Compound; Symmetry; System; Functional; Remark; Result
Ca2Al2Ru2O9; C2/m; Al on the Ru site, in the growth regime where the defect forms most readily; ML-r²SCAN with HSE06 band edges; further charges may be stable; defect formation energy at the valence band maximum (q = -1) 2.34 eV
HfZr3Sn6Al2; P3m1; -; ML-r²SCAN; -; total magnetic moment per atom 0.000 μB per atom